Estimates, from a fitted model

# ML-estimated band-gap energy [electron-volts]; ML-estimated Debye temperature [K]; ML-estimated thermal conductivity [W/(m K)]; ML-estimated bulk modulus K [GPa]; ML-estimated static relative permittivity
Cs2VCl3O11 is 3.50, 190, 1.04, 14.7, 6.4
SbP is 0.82, 250, 9.2, 42.0, 34.1
Li2CoO3 is 1.19, 540, 4.01, 89, 13.8
Ge₀.₈₈Sn₀.₁₂Se is 1.06, 210, 0.82, 33.6, 30.4
GaSb0.37As0.63 is 0.83, 310, 12.6, 67, 14.5
Na₀.₀₆Li₁.₉₄SiTeO₆ (Pnn2) is 5.03, 570, 3.14, 94, 10.1
Ag₂ZnGeSe₄ is 1.61, 200, 0.59, 51, 10.2
K₂V₂As₂Se₁₁ (P2₁/c) is 1.19, 160, 0.82, 17.9, 12.5
Cu2GeTe0.31S2.69 is 1.44, 300, 1.36, 74, 12.9
InP₀.₉₈Bi₀.₀₂ is 1.25, 290, 24.9, 68, 13.0
Bi1.94Sb0.06Te3 is 0.17, 160, 1.37, 34.7, 131
Te₀.₂₅S₀.₇₅O₃ is 3.98, 270, 2.81, 19.0, 6.8
Sr₂Al₂Te₅ is 2.14, 180, 0.78, 30.3, 11.1
Rb₃Cu₂SbO₆ (C2/m) is 1.91, 290, 1.96, 56, 8.9
ZnAgPSe4 is 2.13, 210, 0.87, 39.1, 10.4
Se₀.₉₆S₀.₀₄ is 1.92, 150, 1.10, 14.6, 11.2
Tm₂Al₃As₃O₁₂ is 4.34, 410, 2.27, 82, 8.9
NdLuO₃ is 5.43, 400, 2.43, 159, 24.0
Lu2Te0.3O2.7 is 3.52, 340, 4.22, 138, 15.1
Rb0.25K0.75GaGe2S6 is 3.18, 250, 1.10, 26.9, 9.2
Sn₁.₈Ge₁.₂N₄ is 2.01, 550, 20.8, 193, 16.0
Ge2.97Ti0.03As3O10.5 is 4.36, 310, 3.31, 28.9, 7.9
Cd₀.₂₆Zn₀.₇₄Se is 2.31, 240, 3.91, 61, 9.1
EuY₂Se₄ (I4̄3d) is 1.65, 240, 1.30, 64, 15.5